Estimates, from a fitted model

For each compound: ML-estimated volume per atom [Å³]; ML-estimated shear modulus [GPa]; ML-estimated Youngs modulus [GPa]
Ba13Ru3I2O24, 17.38 34.6 91
SrSn2As0.2P1.8, 25.9 31.9 77
La3Se2Cl3O7, 17.63 28.0 72
Tm2BiIr, 23.6 33.7 92
RbBaAsS3, 29.9 11.5 29.3
SrIn2Pt2, 22.5 29.4 82
Na2Y2Fe2TeO10, 11.96 63 160
Cr2C3, 8.37 130 324
RbReHClS4, 24.0 8.5 21.3
Sr3Li4Ge2O6, 13.78 48.6 116
MoSbRu2, 15.35 89 233
Pr(HF)(YbF4)2F (P21/m, monoclinic), 12.34 35.3 93
CrCl3O9 (R-3, rhombohedral), 15.64 8.1 20.7
Ba3EuZn2O9, 14.75 39.6 104
DyC12H16S8O2, 13.14 5.7 14.2
CoCdH14O8F4, 8.95 12.8 33.0
Eu3P6Se6N8, 17.62 33.9 85
Rh2Ti, 14.38 86 238
K3Ir3P2, 24.2 20.1 53
Mg2Al2Ge4O13, 11.07 68 182
Gd5Si7S2, 20.3 57 135
PrSn3Ag2, 24.0 29.5 79
NaH2SeNO3, 12.17 12.3 31.7
V2GaFe3, 12.28 89 228